Machine-learning estimates for possibly hypothetical materials (not first-principles results).

| formula | functional | remark | φ$_{Bn}$ [eV] |
|---|---|---|---|
| W$_{5}$Si$_{3}$ deposited on 4H-SiC(0001) | ML-r2SCAN with HSE06 band edges | this method failed a lab check | 1.4 |
| AgZn deposited on InAlAs$_{2}$(001) | ML-r2SCAN with HSE06 band edges | this method failed a lab check | 0.7 |
| La2Sn5 on 6H-SiC(000-1) | ML-r2SCAN with HSE06 band edges | this method failed a lab check | 2.2 |
| Y5Si3 on GaAs(110) | ML-r2SCAN with HSE06 band edges | this method failed a lab check | 0.5 |
| Pd$_{2}$Ga deposited on H-terminated diamond(111) | ML-r2SCAN with HSE06 band edges | this method failed a lab check | 4.8 |
| HfGe on BeTe(001) | ML-r2SCAN with HSE06 band edges | this method failed a lab check | 1.6 |
| CoGa$_{3}$ deposited on CdSe(0001) | ML-r2SCAN with HSE06 band edges | this method failed a lab check | -0.2 |
| AuCu$_{3}$ deposited on Ge(110) | ML-r2SCAN with HSE06 band edges | this method failed a lab check | 0.6 |
| LaZn4 on BP(001) | ML-r2SCAN with HSE06 band edges | this method failed a lab check | 0.9 |
| RhTe$_{2}$ deposited on c-BN(001) | ML-r2SCAN with HSE06 band edges | this method failed a lab check | 3.5 |
| TiSb deposited on F-terminated diamond(001) | ML-r2SCAN with HSE06 band edges | this method failed a lab check | 0.8 |
| TaPd$_{3}$ deposited on In$_{2}$AsP(001) | ML-r2SCAN with HSE06 band edges | this method failed a lab check | 0.0 |
| Hf$_{4}$CuSi$_{4}$ deposited on AlGaSb$_{2}$(110) | ML-r2SCAN with HSE06 band edges | this method failed a lab check | 0.4 |
| Ta$_{2}$C deposited on β-Ga$_{2}$O$_{3}$($\bar{2}$01) | ML-r2SCAN with HSE06 band edges | this method failed a lab check | -0.2 |
| TaIr$_{3}$ deposited on InGaP$_{2}$(001) | ML-r2SCAN with HSE06 band edges | this method failed a lab check | 0.7 |
| Y$_{5}$Si$_{3}$ deposited on H-terminated diamond(111) | ML-r2SCAN with HSE06 band edges | this method failed a lab check | 3.6 |
| YGa$_{2}$ deposited on In$_{2}$AsP(110) | ML-r2SCAN with HSE06 band edges | this method failed a lab check | -0.2 |
| NbGa$_{3}$ deposited on Ga$_{2}$AsP(110) | ML-r2SCAN with HSE06 band edges | this method failed a lab check | 1.0 |
| RhBi deposited on 4H-SiC(0001) | ML-r2SCAN with HSE06 band edges | this method failed a lab check | 1.3 |
| LaPd$_{5}$ deposited on BAs(001) | ML-r2SCAN with HSE06 band edges | this method failed a lab check | 1.4 |
| CoSn$_{2}$ deposited on BP(001) | ML-r2SCAN with HSE06 band edges | this method failed a lab check | 1.2 |
| RhGa on c-BN(110) | ML-r2SCAN with HSE06 band edges | this method failed a lab check | 2.7 |
| YAs deposited on AlP(110) | ML-r2SCAN with HSE06 band edges | this method failed a lab check | 0.8 |
| ZrGa$_{2}$ deposited on ZnO(000$\bar{1}$) | ML-r2SCAN with HSE06 band edges | this method failed a lab check | 0.1 |
| CaGe on diamond(001) | ML-r2SCAN with HSE06 band edges | this method failed a lab check | 4.2 |
| Ca$_{5}$Au$_{2}$ deposited on GaN(10$\bar{1}$0) | ML-r2SCAN with HSE06 band edges | this method failed a lab check | 1.1 |
| ScGe deposited on 4H-SiC(000$\bar{1}$) | ML-r2SCAN with HSE06 band edges | this method failed a lab check | 1.5 |
| La$_{5}$Si$_{3}$ deposited on 3C-SiC(001) | ML-r2SCAN with HSE06 band edges | this method failed a lab check | 0.4 |
| NbCr2 on Ga2AsP(110) | ML-r2SCAN with HSE06 band edges | this method failed a lab check | 0.9 |
| Y$_{3}$Si$_{5}$ deposited on α-Ga$_{2}$O$_{3}$(0001) | ML-r2SCAN with HSE06 band edges | this method failed a lab check | 0.0 |
| Ag3In on GaAs(001) | ML-r2SCAN with HSE06 band edges | this method failed a lab check | 0.8 |
| LaPd$_{3}$ deposited on GaN(000$\bar{1}$) | ML-r2SCAN with HSE06 band edges | this method failed a lab check | 1.7 |